ZnCrPdO6 (P42nm) by ML-r2SCAN+U shifted to the HSE06 gap -> birefringence in the long-wavelength limit 0.124
Ti5Nb2N8 (Immm) by ML-r2SCAN meta-GGA -> total magnetic moment per atom 0.000 μB/atom
Mg3InCu3NiAg4 (R-3m) by ML-r2SCAN meta-GGA -> imaginary part of the interband dielectric function at 5 eV 3.74
Li15Sc5Si3Ge2O25 (P1) by ML-r2SCAN meta-GGA -> phonon free energy Fph(200 K) 71.7 meV per atom
PdGa6P2 (P-62m) by ML-r2SCAN meta-GGA -> imaginary part of the interband dielectric function at 1 eV 55.0
trigonal HfS2(0001) on a rock-salt MgO(100) substrate, fit 2 by ML-r2SCAN+rVV10 -> shortest film–substrate distance 2.99 Å
Ba6Ti10Mn2Sb2MoO20 (R3) by ML-r2SCAN meta-GGA -> magnitude of the spin polarization at the Fermi level 25.3 %
Y2AsSe (R-3m) by ML-r2SCAN+rVV10 -> resistivity–mean free path product along the worst axis 19.4 ×10⁻¹⁶ Ω m²
La8Ti3Fe3Sb2Ir8 (P4/mmm) by ML-r2SCAN meta-GGA -> imaginary part of the interband dielectric function at 1.25 eV 25.9
Cd7InGa4Au28 (P-3m1) by ML-r2SCAN meta-GGA -> −ε1/ε2 at 633 nm 1.24
Sc4RhCu2Al (R-3m) by ML-r2SCAN meta-GGA -> density of states at the Fermi energy 0.586 per eV per atom
NaAuBr4 (P21/c) by ML-r2SCAN+rVV10 -> elastic modulus c44 8.6 GPa
Pt9AuNi2 (P-3m1) by ML-r2SCAN meta-GGA -> bulk modulus (K) 241 GPa
MnFe2Zn3 (Fd-3m) by ML-r2SCAN meta-GGA -> energy of the lowest non-ferromagnetic order relative to the ferromagnetic state 34 meV per magnetic atom
SiMoPd5PtAu (C2/m) by ML-r2SCAN meta-GGA -> elastic modulus c66 76.5 GPa
KNaZnSiSe4 (P4/nbm) by ML-r2SCAN+rVV10 -> phonon free energy Fph(200 K) 0.4 meV per atom